Values estimated by a neural network (not simulated directly).

[ML-r2SCAN+rVV10] La4N2OTe2 [C2/m], at a temperature of 300 K: isotopically pure lattice thermal conductivity = 3.4 W/(m·K)
[ML-r²SCAN] Ag3AlPd4 [I4/mmm]: shear modulus G = 44.4 GPa
[ML-r2SCAN+rVV10 with HSE06 band edges] Pm-3m YAg(100) on Fm-3m HfO2(111) (remark: this method failed a lab check): barrier height ΦBn = 0.88 eV
[an ML model of the study of adsorption in HSE06+D4 (starting from r2SCAN's structures)] Sr2CaCu3O6 [P4/mmm], (102) surface: adsorption energy of sulfur from HSE06 with the D4 dispersion correction = -0.65 eV
[ML-r²SCAN] C16RuTi7Zr8 [P-1], (12-1) face: work function φ = 4.10 eV
[ML-r2SCAN+U] MgMnO5P [C2/c] (remark: without LO-TO splitting): highest phonon wavenumber at q = 0 (without LO–TO splitting) = 1087 cm^-1
[ML-r2SCAN+rVV10] Br2CuH2Rb2 [Cmce] (remark: without LO-TO splitting): highest phonon wavenumber at q = 0 (without LO–TO splitting) = 1889 cm^-1
[ML-r2SCAN+rVV10] CsSc2SnTe2 [P-3m1], (10-11) face: surface energy = 0.43 J/m2
[ML-r2SCAN+rVV10 with HSE06 band edges] magnesium telluride (10-10)/CuZnS2 (110) [I-42d]: valence band offset Ev(MgTe) − Ev(CuZnS2) = 0.13 eV
[ML-HSE06 + SOC] AlGaN (62.5% Al)/In0.125Al0.375Ga0.5N heterostructure on GaN(0001) (remark: this method failed a lab check): conduction band offset Ec(In0.125Al0.375Ga0.5N) − Ec(Al0.625Ga0.375N) = -0.71 eV
[ML-r²SCAN] Al3CuPt4 [I4/mmm], (112) face: work function φ = 4.72 eV
[ML-r2SCAN+rVV10] HfP2S7 [Fddd]: shear modulus G = 14.9 GPa